These calculated values have been blurred a little, so none is exact.

Within approximate HSE06, the binding energy Eb for neutral pair from neutral constituents (energy cost of separating the pair) for a pair made of an Al dopant on an In site and a Mg dopant on an In site (AlIn–MgIn) in cubic In₂O₃ comes to 0.23 eV.
The binding energy Eb for neutral pair from neutral constituents (energy cost of separating the pair) that approximate HSE06 assigns to a pair made of an Al dopant on a Si site and a F dopant on a C site (AlSi–FC) in 4H-SiC (P6₃mc, No. 186) is 4.23 eV.
The approximate HSE06 functional places the binding energy Eb for neutral pair from neutral constituents (energy cost of separating the pair) for a pair made of a Mg dopant on a Ti site and a Sc dopant on a Ti site (MgTi–ScTi) in tetragonal SrTiO₃ (I4/mcm, No. 140) (remark: sensitive to the host's soft mode; the perfect host can distort, which the reference lacks; Mg_Ti–Sc_Ti(0) has rearranged away from the named sites; the host may rearrange around Mg_Ti–Sc_Ti(0); the host may rearrange around Mg_Ti(0)) at about 0.06 eV.
System: Ge on Al's site next to interstitial O in α-Al2O3 (R-3c); functional: approximate HSE06; binding energy Eb for neutral pair from neutral constituents (energy cost of separating the pair): about 2.07 eV.
The binding energy Eb for neutral pair from neutral constituents (energy cost of separating the pair) for a pair made of a B-on-N antisite and an O dopant on a N site (BN–ON) in h-BN (P6₃/mmc, No. 194), according to approximate HSE06, is about 3.50 eV.
Modelling a pair made of a Cl dopant on an O site and a Si dopant on a Zr site (ClO–SiZr) in monoclinic ZrO₂ with approximate HSE06, one finds that the binding energy Eb for neutral pair from neutral constituents (energy cost of separating the pair) is 2.13 eV.
For reference, the approximate HSE06 binding energy Eb for neutral pair from neutral constituents (energy cost of separating the pair) for La on Al's site next to Zr on Al's site in α-Al2O3 (R-3c) is 0.32 eV.
The predicted binding energy Eb for neutral pair from neutral constituents (energy cost of separating the pair) for a pair made of a substitutional In atom and a substitutional Sn atom (InSi–SnSi) in Si, using approximate HSE06, is about -0.09 eV.
For a pair made of a Mg dopant on a Ga site and a S dopant on a N site (MgGa–SN) in Ga1 N1, the binding energy Eb for neutral pair from neutral constituents (energy cost of separating the pair) expected from approximate HSE06 is about 3.8 eV.
With exchange and correlation described by approximate HSE06, the binding energy Eb for neutral pair from neutral constituents (energy cost of separating the pair) for a pair made of a B dopant on a C site and interstitial H (B_C–Hᵢ) in 4H-SiC is about 3.1 eV.
Density functional theory with approximate HSE06 puts the binding energy Eb for neutral pair from neutral constituents (energy cost of separating the pair) for a pair made of a C dopant on an O site and a Sr dopant on a Hf site (CO–SrHf) in ferroelectric orthorhombic HfO₂ at 5.20 eV.
In this work, the binding energy Eb for neutral pair from neutral constituents (energy cost of separating the pair) for Mg on Zn's site next to a vacancy of Zn in wurtzite ZnO (P63mc) at the approximate HSE06 level is about -0.3 eV.
Approximate HSE06 puts the binding energy Eb for neutral pair from neutral constituents (energy cost of separating the pair) for a pair made of a Ge dopant on a Ga site and a Si dopant on a Ga site (GeGa–SiGa) in Ga1 N1 at about -0.5 eV.
The binding energy Eb for neutral pair from neutral constituents (energy cost of separating the pair) for F on O's site next to Zr on Sc's site in cubic Sc2O3 (Ia-3), according to approximate HSE06, is about 0.57 eV.
Applied to C on O's site next to Sn on Si's site in alpha-quartz SiO2 (P3221), approximate HSE06 gives the binding energy Eb for neutral pair from neutral constituents (energy cost of separating the pair) as about 1.0 eV.
For a system consisting of a pair made of an As dopant on a Te site and a Cl dopant on a Te site (AsTe–ClTe) in Cd1 Te1, the approximate HSE06 binding energy Eb for neutral pair from neutral constituents (energy cost of separating the pair) is about 1.61 eV.
Approximate HSE06 binding energy Eb for neutral pair from neutral constituents (energy cost of separating the pair) for a pair made of a Ga dopant on a Sn site and the Sn vacancy (GaSn–VSn) in α-SnO: 1.10 eV.
The table lists the approximate HSE06 binding energy Eb for neutral pair from neutral constituents (energy cost of separating the pair) for a pair made of a Hf dopant on a La site and the O self-interstitial (Hf_La–Oᵢ) in hexagonal La₂O₃ (P3̄m1, No. 164) (remark: a level of Hf_La(0) may be missing) as 2.93 eV.
